Predictions of a model fitted to DFT for materials that may not exist (not simulated directly)

compound; space group; theory; result
Sc2Ti3O9; P3c1; ML-r²SCANh; high-frequency relative permittivity 5.34
monoclinic HfN3P; C2/c; ML-r2SCAN; high-frequency relative permittivity 6.25
triclinic O4RuTi; P1; ML-HSE06; high-frequency relative permittivity 9.3
monoclinic Cs2PuS4Y; P2/m; ML-r²SCAN and r²SCAN+rVV10; high-frequency relative permittivity 4.97
monoclinic CaO2Pt; C2/m; ML-r2SCAN; r2SCAN high-frequency relative permittivity 5.54
rhombohedral CaFNSr; R3m; ML-HSE06; high-frequency relative permittivity 3.95
monoclinic Al2As3O12Rh; P2/m; ML-r2SCAN; r2SCAN high-frequency relative permittivity 4.05
orthorhombic CuSe4Tb2Tl; Cmcm; ML-r2SCAN; high-frequency relative permittivity 8.1
Zr(Sn2PO4)(PO4)·2H2O; P21; ML-r²SCAN and r²SCAN+rVV10; high-frequency relative permittivity 3.39
tetragonal GeO8RuSeSi; I-4m2; ML-r2SCAN; r2SCAN high-frequency relative permittivity 4.93
Cu2CrS4; P-42m; ML-r²SCAN and r²SCAN+rVV10; high-frequency relative permittivity 8.1
K2NiF4-type NiO4Pr2; -; ML-r²SCAN+U and HSE06; high-frequency relative permittivity 4.65
monoclinic B3BaLiS6; Cc; ML-HSE06, on the structure from r²SCAN+rVV10; ε∞ (HSE06) 3.86
monoclinic O6RhSnTa; P21/c; ML-r2SCAN; r2SCAN high-frequency relative permittivity 6.13
Ba5Yb8Zn4O21; I4/m; ML-HSE06; high-frequency relative permittivity 3.87
C11H15ClN4O; P-1; ML-HSE06; high-frequency relative permittivity 2.82